Properties predicted by machine learning for real and hypothetical materials (not calculations):

Within ML-DFT-r2SCAN, Ta3B4 on ZnO(10-10) is found to have a specific interface energy γ_i of 1.22 J m-2.
Within ML-DFT-r2SCAN, ErAu on 6H-SiC(0001) is found to have a specific interface energy γ_i of 1.51 J m-2.
Within ML-DFT-r2SCAN, YPd3 on Si(001), with segregated Au is found to have a specific interface energy γ_i of 0.07 J m-2.
Pd3Sn/Si(110), with Zr segregated at the interface was studied in ML-DFT-r2SCAN, where its specific interface energy γ_i equals -0.21 J m-2.
Ru/ZnS(001) was studied in ML-DFT-r2SCAN, where its specific interface energy γ_i equals 1.89 J m-2.
CaAg/GaAs(100) was studied in ML-DFT-r2SCAN, where its specific interface energy γ_i equals -1.10 J m-2.
Sc on GaP(001) was studied in ML-DFT-r2SCAN, where its specific interface energy γ_i equals -3.15 J m-2.
Within ML-DFT-r2SCAN, HfRu/c-BN(001) is found to have a specific interface energy γ_i of 3.37 J m-2.
MoIr3 on AlP(001) was studied in ML-DFT-r2SCAN, where its specific interface energy γ_i equals 1.12 J m-2.
SrVO3/4H-SiC(000-1) was studied in ML-DFT-r2SCAN, where its specific interface energy γ_i equals -1.76 J m-2.
Within ML-DFT-r2SCAN, RhO2/6H-SiC(000-1) is found to have a specific interface energy γ_i of -4.71 J m-2.
ScCo on GaN(10-10) was studied in ML-DFT-r2SCAN, where its specific interface energy γ_i equals 0.15 J m-2.